UTl2Pt2WS6 (P21/c, no. 14) | ML-r²SCAN | conduction-band effective mass: 3.3 mₑ
amorphous germanium-antimony-tellurium-selenium (28 at.% Ge, 6 at.% Sb, 51 at.% Te and 15 at.% Se) | ML-r2SCAN+rVV10 (remark: a learned potential made the glass) | E: 20.7 GPa
Ac2Ti3O9 (P-3m1), (10-11) surface | ML-r²SCAN | ionization potential: 6.44 eV
V3B4(001) (Immm) deposited on Bi2GeO5(110) (Cmc21) | ML-r2SCAN+rVV10 (remark: this method failed a lab check) | work per unit area to separate the interface into two free surfaces: 2.93 J/m2